ML estimates for known or invented materials (not first-principles results)

Formula, Symmetry, Method, Remark, Result
HfMgSe3, #36, ML-r²SCAN + spin-orbit coupling, -, SOC-induced conduction-band spin splitting 2.9 meV
Rb2K3AuAs2, P63/mmc, ML-r²SCANh, -, volume 35.9 Å3/atom
Sc6GeAs2Se3, #12, ML-r2SCAN meta-GGA, -, imaginary permittivity ε″ at 633 nm 9.8
rhombohedral RbNdO2(0001) contacted by hexagonal Pm(0001), -, ML-r²SCAN+rVV10 with HSE06 band edges, this method failed a lab check; 4f levels left out, hole Schottky barrier 0.66 eV
AlGa5Ge3Os, #1, ML-r²SCAN shifted to the HSE06 gap, -, "E_onset (direct absorption, α = 10/μm) 1.51 eV"
W3SiN5, #149, ML-r2SCAN meta-GGA, -, longitudinal acoustic velocity 6.63 km/s
MgNiTi3O8, R-3m, ML-r²SCAN+U, -, Poisson's ratio σ 0.288
Mn2CaF10, #5, ML-r²SCAN+U, -, "normalized volume derivative of the magnetic moment, (V/M)(dM/dV) 0.06"